Estimates, from a fitted model

Columns: ML-estimated band gap [eV]; ML-estimated bulk modulus B [GPa]; ML-estimated thermal conductivity [W/m·K]; ML-estimated Young's modulus [gigapascals]
Li7TaP4 is 1.9 38.3 2.8 74
Li0.04La8Bi2S14.96 is 1.7 68 0.8 83
Rb2PtBr3Cl3 is 1.9 14.3 0.65 18.9
KBr0.4I0.6 is 6.1 13.5 1.9 16.3
monoclinic Sr2Tl2HfS5 (C2/m, monoclinic) is 2.0 41.8 0.77 61
Se0.3Te0.7 is 0.71 19.3 1.4 39.0
Bi0.3Sb1.7S3 is 1.5 31.7 0.9 42.1
Rb3InAs2 is 0.9 18.2 0.9 22.1
In2CoO4 is 2.3 177 7.8 163
K3LaCl6 is 6.4 17.4 1.0 20.8
BaNaF3 is 10.1 55 2.7 74
Cs2SiGe3Sb2S12 is 2.6 19.4 0.64 30.0
Cs3Ga3Sn6Rh2Se21 is 1.6 23.5 0.56 34.4
CsInCdS3 is 2.9 25.2 1.0 32.6
hydrogen selenide (H2Se) is 4.2 7.9 4.2 11.1
Cs2KFeCl6 (Fm-3m) is 2.2 19.1 1.0 22.6
hexagonal WSeTe (P-6m2, hexagonal) is 1.2 48.3 14 81
Ca2.94Te0.06InAs3 is 1.1 48.5 1.5 72
Gd4Si2S2.95I0.05O7 is 3.7 116 2.1 138
Gd2B(PS4)3 is 3.2 35.3 1.5 39.9
K0.02Na1.98Se is 2.1 26.4 4.4 35.6
Tb0.5Sm0.5HO is 3.5 106 2.6 147
Sr3Bi2S7 is 1.4 44.4 0.9 61
SbNaO2 is 2.8 35.7 2.8 51
Sm3Fe(SO)3 is 1.3 100 2.2 109
Ag3TaTe2S2 is 1.9 23.0 0.73 29.5
SbSCl0.2Br0.8 is 2.1 22.9 0.9 29.3
B0.18Ga0.82N is 3.8 214 15 306
CsPb0.09Sn0.91I3 is 1.3 14.5 0.35 19.4
Na2Si(GeS3)2 is 3.0 25.3 1.4 32.1
Ta4GaO8 is 0.44 202 2.6 216
B6P0.96Si0.04 is 3.3 183 65 444